Estimates, from a fitted model

Columns: ML-estimated elastic constant c11 [gigapascals]; ML-estimated bulk modulus [GPa]; ML-estimated average atomic volume [Å³]; ML-estimated formation enthalpy [eV/atom]
Zr2AgIO7 190, 109, 13.5, -2.28
CrNi 310, 190, 11.5, 0.02
Cr0.66Ti0.34 300, 181, 13.9, 0.00
Ar0.9Dy0.1 9, 5.1, 39, -0.61
Ni0.27Co1.73ScSbO6 290, 182, 11.0, -2.10
LaCo4Cd 130, 105, 16.0, -0.08
Mn4Ge3 180, 100, 14.0, -0.17
Mg0.75Zn0.25 75, 42.1, 20, -0.07
Ge0.91Bi0.09 110, 63, 22, 0.03
Sc11Ag4Ir4 150, 109, 19.5, -0.62
Nb3FeSi3 350, 202, 14.7, -0.63
V1.74Bi0.26O3 290, 189, 10.5, -2.40
Sr2ZrO4 240, 125, 15.1, -3.51
Ho2ZnS4 100, 73, 24, -1.96
CoNi4Pt5 320, 230, 13.2, -0.11
Cr6C5 410, 281, 8.8, -0.16